Machine-learning estimates for possibly hypothetical materials (not calculations)

[ML-r2SCAN+rVV10] Li2CsI3(112) surface [P-4m2]: surface energy = 0.2 J/m^2
[ML-r2SCAN] Zr3Sm4O12(102) surface [P-1]: surface energy = 1.1 J/m^2
[ML-r2SCAN] Hf7C9(101) surface [C2/m]: surface energy = 1.8 J/m^2
[ML-r2SCAN+rVV10] indium sulphide (In2S3) [Pnma], (301) facet: surface energy = 0.5 J/m^2